Estimates, from a fitted model

Columns: ML-estimated band gap energy [electron-volts]; ML-estimated formation enthalpy [eV per atom]; ML-estimated Debye temperature Θ_D [K]; ML-estimated hardness [GPa]; ML-estimated polycrystalline bulk modulus [GPa]
Ca5(Bi7Te13)2, 0.32 -0.50 170 0.86 36.8
Mg6Ga2SnSe11, 2.2 -1.11 240 2.52 41.0
ZrS1.8O0.2, 1.9 -1.93 290 3.75 45.7
La0.85Ce0.15Br3, 4.1 -2.32 170 0.88 29.9
Rb2LiSmB2O6, 5.4 -2.79 340 4.44 60
CeBa2H7Zn, 2.0 -0.62 290 3.60 37.3
P0.99Sb0.01 (Cmce, #64), 0.26 -0.04 300 4.58 27.8
Cs8Tl3Co2Cl21, 2.4 -1.65 130 0.94 14.4